In place of calculations or measurements, all entries below give a machine-learned model's estimate of what the named method would yield. Some random noise has been added.

For Ge on the Si sublattice at an interface site in the YB12/Si(110) stack (remark: an idealized interface), the bulk-to-interface transfer energy (dopant energy at the best interface site minus that in the semiconductor) at the ML-r2SCAN level of theory is 0.29 eV.
Density functional theory with ML-r2SCAN puts the segregation energy (negative when the best interface site is more stable than a site inside the semiconductor) for ScNi2Ga on Si(001) with a single N interstitial at the interface (remark: an idealized interface) at -1.6 eV.
When a substitutional Te atom where Ru meets Si(110) (remark: an idealized interface) is treated with ML-r2SCAN, the best-site segregation energy is -1.9 eV.
The ML-r2SCAN value of the best-site segregation energy for C at an interstitial site in the interfacial region of La2Ni3/Si(110) (remark: an idealized interface) is about -2.8 eV.
For Te on a host lattice site at the interface between Lu3Si5 (AlB2 type with ordered vacancies) and Ge(110) (remark: an idealized interface), the segregation energy (minimum dopant energy over interface sites minus its energy within the semiconductor) expected from ML-r2SCAN is -2.6 eV.
Using ML-r2SCAN, we find that the best-site segregation energy for Zn substituting for Si at the junction of Cu and Si(111) (remark: an idealized interface) is -2.3 eV.
The table lists the ML-r2SCAN segregation energy (energy change on moving the dopant from inside the semiconductor to its most stable interface site) for interstitial Ta at the buried interface of La3Se4 (relaxed from COD 1537932)-covered Ge(001) (remark: an idealized interface) as -1.6 eV.
The best-site segregation energy obtained with ML-r2SCAN for a substitutional Zn atom sitting between the Bi film and the Ge(001) surface (remark: an idealized interface) is -0.4 eV.
Checked the ML-r2SCAN minimum segregation energy (interface minus semiconductor interior, at the most favourable site) for the Sn (white tin)/Ge(001) heterointerface hosting substitutional Ga on the Ge site (remark: an idealized interface) and got -0.2 eV.
